Machine-learning estimates, not calculations

monoclinic hafnium oxide (P21/c, no. 14), Co-Br pair (Co_{i}–Br_{O}) by ML-predicted HSE06 hybrid DFT (remark: shallow levels aren't counted) → transition level above valence band (+1/0) 4.67 eV
quartz-type germanium dioxide, Ti-Si pair (Ti_{Ge}–Si_{Ge}) by estimated HSE06 hybrid DFT (remark: shallow levels aren't counted) → transition level above valence band (+1/0) 0.42 eV
alpha-quartz silica, Re-Al pair (Re_{Si}–Al_{Si}) by ML-predicted HSE06 hybrid DFT (remark: shallow levels aren't counted) → transition level above valence band (+2/+1) 1.28 eV
c-indium oxide, Zn-S pair (Zn_{In}–S_{O}) by surrogate HSE06 hybrid DFT (remark: shallow levels aren't counted) → transition level above valence band (+1/-1) 2.07 eV
ZnTe (zinc telluride), Ti-P pair (Ti_{Zn}–P_{Zn}) by ML-HSE06 hybrid DFT (remark: shallow levels aren't counted) → transition level above valence band (+3/+2) 0.11 eV
ordered Hf0.5Zr0.5O2 (Pc, no. 7), Li-F pair (Li_{Zr}–F_{O}), ordered alloy structure by ML-HSE06 hybrid DFT (remark: shallow levels aren't counted) → transition level above valence band (+1/0) 0.9 eV
cubic calcium fluoride, Be-O pair (Be_{i}–O_{F}) by estimated HSE06 hybrid DFT (remark: shallow levels aren't counted) → transition level above valence band (+3/+2) 0.94 eV
θ-Al2O3 (C2/m), In on Al's site next to Mo on Al's site by surrogate HSE06 hybrid DFT (remark: shallow levels aren't counted) → transition level above valence band (+1/0) 3.73 eV
4H-silicon carbide, O-Li pair (O_{i}–Li_{i}) by ML-HSE06 hybrid DFT (remark: shallow levels aren't counted) → transition level above valence band (+1/-1) 2.14 eV
monoclinic zirconia, Cr-Sc pair (Cr_{i}–Sc_{Zr}) by ML-predicted HSE06 hybrid DFT (remark: shallow levels aren't counted) → transition level above valence band (0/-1) 4.19 eV
GaP (gallium phosphide), O-I pair (O_{P}–I_{P}) by estimated HSE06 hybrid DFT (remark: shallow levels aren't counted) → transition level above valence band (+3/+1) 0.56 eV
GaAs (gallium arsenide), F-B pair (F_{i}–B_{Ga}) by surrogate HSE06 hybrid DFT (remark: shallow levels aren't counted) → transition level above valence band (+1/-1) 0.31 eV
monoclinic gallium oxide, Mn-Fe pair (Mn_{i}–Fe_{Ga}) by ML-estimated HSE06 hybrid DFT (remark: shallow levels aren't counted) → transition level above valence band (+3/+2) 1.14 eV
InP (indium phosphide), W-Al pair (W_{In}–Al_{In}) by estimated HSE06 hybrid DFT (remark: shallow levels aren't counted) → transition level above valence band (+2/+1) 0.69 eV